Values estimated by a neural network for possibly hypothetical materials (not simulated directly).

Hf4C3 (Pm-3m)
functional: ML-r2SCAN
isochoric specific heat capacity (298 K): 0.183 J g⁻¹ K⁻¹